Machine-learning estimates, not calculations

rutile titanium(IV) oxide, Se-on-O substitution adjacent to F at an interstitial site by surrogate DFT-HSE06 → binding energy E_b (energy released on pairing) for Se_O[0] + F_i[−1] -> (Se_O–F_i)[−1] 0.17 eV
hexagonal lanthanum sesquioxide, missing O atom adjacent to Co at an interstitial site by surrogate DFT-HSE06 → binding energy E_b (energy released on pairing) for neutral defects 0.55 eV
monoclinic hafnium(IV) oxide (P2_1/c), Fe-on-Hf substitution adjacent to a Lu-on-Hf substitution by surrogate DFT-HSE06 → binding energy E_b (energy released on pairing) for Fe_Hf[+1] + Lu_Hf[+1] -> (Fe_Hf–Lu_Hf)[+2] 0.23 eV
c-diindium trioxide, N-on-O substitution adjacent to Ni at an interstitial site by ML-predicted DFT-HSE06 → binding energy E_b (energy released on pairing) for N_O[−1] + Ni_i[+2] -> (N_O–Ni_i)[+1] 1.53 eV